CuCoGa2Si3BN8 (Pc), Ni on Ga's site | an ML model of the study of a defect (r²SCAN, against HSE06's band edges) (remark: further charges may be stable) | ΔEf of the defect at midgap under optimal growth conditions for its formation: 0.89 eV